ML estimates.

cubic Hf$_{31}$N$_{32}$Zr [Pm-3m] | ML-DFT (r2SCAN) | density of states at the Fermi energy 0.296 per eV per atom
Mo3C2 [Cmcm] | ML-DFT (PBEsol) | density of states at the Fermi energy 0.564 per eV per atom